Estimates, from a fitted model

# ML-estimated α_L [10⁻⁶/K]; ML-estimated highest phonon frequency [cm⁻¹]
MnCo1.2Mg0.8O4, 9.9, 670
P1.96As0.04O3, 30.2, 1231
Al1 C4 Ge1 Ti6, 9.2, 685
Cu2 Si1 Ta5, 7.9, 388
FeGaS3, 12.2, 432
trigonal In6 Pb1 Se10 (P3221, trigonal), 12.7, 232
Ag1 Cr1 Fe1 Rh1, 12.4, 262
NaLaSi2O6 (C2/c), 10.1, 1050
La1 Li1 O2, 15.3, 564
Pt0.9Au0.1, 9.1, 183
Co3 N2, 11.4, 648
Co0.05Pd0.95O, 6.6, 645
V0.04Te0.96HgO3 (P4mm), 16.8, 757
Mo4.8Re0.2Si3 (I4/mcm), 8.0, 485
F1 Si2, 11.8, 552
Cu0.28Pd0.72, 13.1, 233
C4 Ta1 Yb3, 9.4, 826
Al1 B2 V5, 8.5, 715
S5 Sb3, 18.9, 344
Te0.99Se0.01, 27.9, 149
Cd0.8Sc0.2, 19.8, 199
O3 Sr2 Zn1, 12.6, 585
Pt0.8Ir0.2, 8.4, 184
Ba2 Fe2 O8 Si1 Ti1, 9.1, 952